According to ML-r2SCAN+rVV10 with HSE06 band edges, I-42d AgGaS2(101) on F-43m BeTe(110), fit 3 has a conduction band offset Ec(AgGaS2) − Ec(BeTe) of -0.97 eV.
At the ML-r2SCAN+rVV10 with HSE06 band edges level, rubidium hexachlorotellurate (100) [Fm-3m] covered by zirconia(111) [Fm-3m], coincidence cell 2 shows a conduction band offset Ec(ZrO2) − Ec(Rb2TeCl6) of 1.03 eV.
At the ML-r2SCAN+rVV10 with HSE06 band edges level, Pnnm RuP2(010) on R-3m RbLuSe2(10-14) shows a conduction band offset Ec(RuP2) − Ec(RbLuSe2) of -1.55 eV.
According to ML-r2SCAN+rVV10 with HSE06 band edges, tantalum oxynitride (100) [P21/c] covered by carbon(111) [Fd-3m], coincidence cell 2 has a conduction band offset Ec(C) − Ec(TaON) of 3.30 eV.
At the ML-r2SCAN+rVV10 with HSE06 band edges level, InPS4(100) [I-4] covered by tin disulfide (0001) [P-3m1] shows a conduction band offset Ec(SnS2) − Ec(InPS4) of -1.01 eV.
According to ML-r2SCAN+rVV10 with HSE06 band edges, potassium trisulfide (110) [Cmc21] covered by CaPdF6(01-12) [R-3] has a conduction band offset Ec(CaPdF6) − Ec(K2S3) of -1.36 eV.
At the ML-r2SCAN+rVV10 with HSE06 band edges level, lanthanum oxytelluride (103) [I4/mmm] covered by hafnium triselenide (10-1) [P21/m] shows a conduction band offset Ec(HfSe3) − Ec(La2O2Te) of -1.64 eV.
At the ML-r2SCAN+rVV10 with HSE06 band edges level, InGaAs2(100) [P-4m2] [zincblende (110)] covered by Ge2ON2(110) [Cmc21] shows a conduction band offset Ec(Ge2ON2) − Ec(InGaAs2) of 1.50 eV.
At the ML-r2SCAN+rVV10 with HSE06 band edges level, Fm-3m CaO(100) on P-1 Fe3Al2Si3(001) shows a conduction band offset Ec(CaO) − Ec(Fe3Al2Si3) of 0.86 eV.
At the ML-r2SCAN+rVV10 with HSE06 band edges level, lithium nitride (10-10) [P6/mmm] covered by zinc sulfide (100) [F-43m] shows a conduction band offset Ec(ZnS) − Ec(Li3N) of 0.18 eV.
At the ML-r2SCAN+rVV10 with HSE06 band edges level, silicon diselenide (110) [Ibam] covered by MgAs4(100) [P41212] shows a conduction band offset Ec(MgAs4) − Ec(SiSe2) of 0.51 eV.
At the ML-r2SCAN+rVV10 with HSE06 band edges level, barium orthostannate (001) [I4/mmm] covered by aluminum arsenide (110) [F-43m] shows a conduction band offset Ec(AlAs) − Ec(Ba2SnO4) of -0.35 eV.
At the ML-r2SCAN+rVV10 with HSE06 band edges level, P2/c InTaO4(010) on I41/amd TaBO4(100), fit 2 shows a conduction band offset Ec(InTaO4) − Ec(TaBO4) of -0.08 eV.
According to ML-r2SCAN+rVV10 with HSE06 band edges, barium peroxide (001) [I4/mmm] covered by zinc sulfide (10-10) [P63mc] [4H polytype] has a conduction band offset Ec(ZnS) − Ec(BaO2) of -0.38 eV.
At the ML-r2SCAN+rVV10 with HSE06 band edges level, gallium oxide (01-12) [R-3c] covered by titanium dioxide (100) [P42/mnm] shows a conduction band offset Ec(TiO2) − Ec(Ga2O3) of -0.38 eV.
At the ML-r2SCAN+rVV10 with HSE06 band edges level, I4/mmm RbAgO(110) on Cmcm Ta3N5(110) shows a conduction band offset Ec(RbAgO) − Ec(Ta3N5) of -0.54 eV.